Estimated by a model fitted to DFT

According to ML-HSE06, Ag on Hf's site next to a vacancy of O in HfO2 (space group Pca21) (remark: shallow levels aren't counted) has a (0/-1) level measured from the valence band maximum of 1.39 eV.